Estimates, from a fitted model

# ML-estimated band gap [electron volts]; ML-estimated melting temperature [K]; ML-estimated Debye temperature [kelvin]; ML-estimated rigidity [GPa]; ML-estimated atomic volume [Å³ per atom]
Mn<sub>4</sub>Sb<sub>2</sub>I<sub>3</sub> 1.73, 980, 157, 13, 28.8
CH<sub>6</sub>NSnI<sub>0.9</sub>Cl<sub>2.1</sub> 2.30, 450, 175, 5.8, 16.51
LiCa<sub>2</sub>AlC<sub>3.6</sub>Si<sub>0.4</sub>N<sub>8</sub> 4.66, 1300, 490, 34, 12.48
Zn<sub>0.92</sub>Hg<sub>0.08</sub>Se 2.10, 1600, 256, 27, 23.1
R-3 Ho<sub>6</sub>SeO<sub>12</sub> 3.91, 2200, 418, 74, 13.06
Ba<sub>2</sub>Ge<sub>3</sub>Ag 0.33, 1300, 234, 29, 27.8
Cs<sub>2</sub>Au<sub>2</sub>P<sub>2</sub>Mn<sub>6</sub> 1.14, 1200, 200, 22, 22.3
Bi<sub>2.1</sub>As<sub>0.9</sub>S<sub>2</sub> 0.65, 920, 184, 21, 25.5
GaBiCrO6 2.23, 1100, 351, 39, 12.99
I-4 Zn2GeS4 3.22, 1300, 319, 27, 20.9
R-3m KSe<sub>2</sub>O<sub>6</sub> 3.71, 620, 255, 14, 15.63
Na<sub>2</sub>ZrPbS<sub>4</sub> 1.83, 1300, 263, 27, 22.6
Pnma PtSeI 1.15, 980, 158, 17, 25.8
AgInIrO<sub>4</sub> 0.93, 1400, 296, 43, 12.70
P2<sub>1</sub>/c YBi<sub>0.2</sub>Sb<sub>1.8</sub>O<sub>4</sub>Br 2.35, 1200, 294, 31, 17.28
BeGe<sub>0.7</sub>Si<sub>0.3</sub>N<sub>2</sub> 5.15, 1900, 910, 150, 9.04